Estimates for ideal, clean interfaces

{"compound": "cubic Pt(110) on rhombohedral NaScO2(0001)", "method": "ML-r²SCAN+rVV10", "remark": "this method failed a lab check: work of separation", "work of separation [J/m²]": 0.9}
{"compound": "P63/mmc LiO(11-20) on R-3m CaCN2(01-12)", "method": "ML-r²SCAN+rVV10", "work of separation [J/m²]": 1.3}
{"compound": "Pm-3m NiAl(110) on Cmcm Zr3AlN(001)", "method": "ML-r²SCAN+rVV10", "work of separation [J/m²]": 3.1}
{"compound": "rhombohedral Bi(01-12) on cubic LuIr2(100)", "method": "ML-r²SCAN+rVV10", "work of separation [J/m²]": 2.3}
{"compound": "hexagonal C(0001) on tetragonal Ca4As2O(101)", "method": "ML-r²SCAN+rVV10", "remark": "this method failed a lab check: work of separation", "work of separation [J/m²]": 0.4}
{"compound": "Fm-3m Cu(111) on P6/mmm NbAu2(10-10)", "method": "ML-r²SCAN+rVV10", "work of separation [J/m²]": 3.8}
{"compound": "cubic PrCd(110) on cubic TiW(111) [bcc (111)]", "method": "ML-r²SCAN+rVV10", "work of separation [J/m²]": 3}
{"compound": "Fm-3m NbN(100) on Fm-3m LaS(100)", "method": "ML-r²SCAN+rVV10", "work of separation [J/m²]": 1.1}
{"compound": "trigonal TiTe2(0001) on cubic CdTe(100)", "method": "ML-r²SCAN+rVV10", "remark": "this method failed a lab check: work of separation", "work of separation [J/m²]": 0.3}
{"compound": "Na(110) on a SnO2-ended BaSnO3(001) substrate", "method": "ML-r²SCAN+rVV10", "remark": "this method failed a lab check: a work of adhesion's change between two substrates", "work of separation [J/m²]": 1.8}
{"compound": "tetragonal Mo3B2(201) on cubic PrMg2(110)", "method": "ML-r²SCAN+rVV10", "work of separation [J/m²]": 3.3}
{"compound": "tetragonal CoSn2(101) on rhombohedral AgScO2(01-12)", "method": "ML-r²SCAN+rVV10", "remark": "this method failed a lab check: work of separation", "work of separation [J/m²]": 0.8}